Surrogate-model predictions

Within ML-estimated HSE06 hybrid DFT, Pt hopping between interstitial positions in zirconium(IV) oxide (P4₂/nmc, no. 137) (tetragonal, net charge 0) is found to have a migration barrier of 1.51 eV. Within ML-estimated HSE06 hybrid DFT, a nearest-neighbor S_O–Cᵢ pair in polar orthorhombic hafnium(IV) oxide (Pca2₁, no. 29) (remark: shallow levels aren't counted) is found to have a (4+/0) defect level below the bottom of the conduction band of 2.93 eV. Within ML-HSE06 hybrid DFT, a nearest-neighbor Al_Si–Oᵢ pair in alpha-quartz silicon(IV) oxide is found to have an Eb for Al_Si⁰ + Oᵢ⁰ → (Al_Si-Oᵢ)⁰ (> 0 is attractive) of 1.67 eV. A nearest-neighbor Be_B–F_As pair in cubic boron monoarsenide was studied in estimated HSE06 hybrid DFT, where its Eb for neutral defects (> 0 is attractive) equals 2.65 eV. A nearest-neighbor Sb_Sn–Coᵢ pair in rutile tin(IV) oxide (P4₂/mnm, no. 136) was studied in estimated HSE06 hybrid DFT, where its Eb for Sb_Sn⁺ + Coᵢ²⁺ → (Sb_Sn-Coᵢ)³⁺ (> 0 is attractive) equals -0.88 eV. A nearest-neighbor C_Si–Coᵢ pair in diamond cubic elemental silicon was studied in estimated HSE06 hybrid DFT, where its Eb for neutral defects (> 0 is attractive) equals 0.08 eV. Within estimated HSE06 hybrid DFT, a nearest-neighbor Be_Hf–Hf_O pair in ordered Hf₀.₅Zr₀.₅O₂ (Pc, no. 7) (an ordered alloy) (remark: shallow levels aren't counted) is found to have a (4+/2+) defect level above the top of the valence band of 2.78 eV. Within surrogate HSE06 hybrid DFT, a nearest-neighbor N_O–Na_Al pair in θ-aluminum(III) oxide (C2/m, no. 12) is found to have an Eb for N_O²⁺ + Na_Al⁺ → (N_O-Na_Al)³⁺ (> 0 is attractive) of 4.32 eV. Within surrogate r2SCAN meta-GGA, diffusion of the Sr_Zn-V_Zn complex in zinc telluride (F-43m, no. 216) (zinc-blende, doubly negative) is found to have a migration barrier of 1.68 eV. Within ML-predicted HSE06 hybrid DFT, a nearest-neighbor Hf_Ga–Y_Ga pair in monoclinic gallium sesquioxide is found to have an Eb for Fermi level at the host's own trapped hole's level (> 0 is attractive) of 0.07 eV. Interstitial Co next to interstitial H in alpha-SnO (P4/nmm) was studied in ML-HSE06 hybrid DFT, where its Eb for Coᵢ⁺ + Hᵢ⁺ → (Coᵢ-Hᵢ)²⁺ (> 0 is attractive) equals 0.05 eV. A nearest-neighbor Al_Si–Bi_C pair in 3C-carborundum was studied in surrogate HSE06 hybrid DFT (remark: shallow levels aren't counted), where its (2+/+) defect level below the bottom of the conduction band equals 2.01 eV. Within ML-estimated HSE06 hybrid DFT, a nearest-neighbor La_Ga–Nᵢ pair in indium gallium zinc oxide (P2/m, no. 10) (an ordered alloy) is found to have an Eb for La_Ga⁰ + Nᵢ²⁺ → (La_Ga-Nᵢ)²⁺ (> 0 is attractive) of 0.05 eV. A nearest-neighbor Br_C–Fᵢ pair in cubic diamond (carbon) was studied in ML-HSE06 hybrid DFT (remark: shallow levels aren't counted), where its (0/-) defect level above the top of the valence band equals 4.58 eV. Within ML-HSE06 hybrid DFT, Cl on O's site next to interstitial Co in MgO (Fm-3m) is found to have an Eb for Fermi energy at mid-gap (> 0 is attractive) of -0.4 eV. Within ML-estimated HSE06 hybrid DFT, Ru migration by the interstitial mechanism in GaP (F-43m) (zinc-blende, charge +4) is found to have a migration barrier of 1.88 eV.